Estimated by a model fitted to DFT

## R-3m KErTe2(10-11) on Pmc21 AlInN2(110) [wurtzite (10-10)]
estimated r2SCAN+rVV10 results
separation work: 0.74 J m⁻²

## film of TaGe₂(101̄0) [P6₂22] on Zr₅Te₄(100) [I4/m]
estimated r2SCAN+rVV10 results
separation work: 1.31 J m⁻²

## TiN(001) deposited on Si-terminated X1 oxyorthosilicate-type La₂SiO₅(010)
estimated r2SCAN+rVV10 results
remark: this method failed a lab check: a work of adhesion's change between two substrates
ideal work of separation (W_sep): 1.09 J m⁻²

## film of LaCd(100) [Pm3̄m] on LaNi₂(100) [Fd3̄m]
estimated r2SCAN+rVV10 results
separation work: 2.27 J m⁻²

## film of LaZn₅(0001) [P6/mmm] on MnIr(112) [P4/mmm]
estimated r2SCAN+rVV10 results
separation work: 3.52 J m⁻²

## film of Tm(0001) [P6₃/mmc] on NbC(100) [Fm3̄m]
estimated r2SCAN+rVV10 results
separation work: 3.04 J m⁻²

## film of Hf₂Ge(101) [I4/mcm] on CdSiAs₂(110) [I4̄2d]
estimated r2SCAN+rVV10 results
remark: this method failed a lab check: work of separation
separation work: 1.79 J m⁻²

## film of Au(100) [Fm3̄m] on CdS(100) [F4̄3m]
estimated r2SCAN+rVV10 results
remark: this method failed a lab check: work of separation
separation work: 1.11 J m⁻²

## film of PdCoO₂(0001) [R3̄m] on GeTe(112̄0) [R3m]
estimated r2SCAN+rVV10 results
remark: this method failed a lab check: work of separation
separation work: 2.97 J m⁻²

## P63/mmc Os(0001) on Im-3m Fe(110)
estimated r2SCAN+rVV10 results
separation work: 5.79 J m⁻²

## film of Ta₅B₆(010) [Cmmm] on Ba₂ZnBi₂(010) [Ibam]
estimated r2SCAN+rVV10 results
remark: this method failed a lab check: work of separation
separation work: 1.53 J m⁻²

## film of Ta₅B₆(010) [Cmmm] on LaYO₃(110) [Pnma]
estimated r2SCAN+rVV10 results
remark: this method failed a lab check: work of separation
separation work: 1.53 J m⁻²

## film of Pd₄S(100) [P4̄2₁c] on Bi₂O₃(010) [P2₁/c]
estimated r2SCAN+rVV10 results
remark: this method failed a lab check: work of separation
separation work: 1.1 J m⁻²

## film of Ti₃B₄(001) [Immm] on PtF₄(100) [Fdd2]
estimated r2SCAN+rVV10 results
remark: this method failed a lab check: work of separation
separation work: 4.65 J m⁻²

## film of Cu(110) [Fm3̄m] on Nb₅N₆(101̄0) [P6₃/mcm]
estimated r2SCAN+rVV10 results
separation work: 3.05 J m⁻²

## film of TbTe(100) [Fm3̄m] on ThNiSn(100) [F4̄3m]
estimated r2SCAN+rVV10 results
remark: this method failed a lab check: work of separation
separation work: 1.25 J m⁻²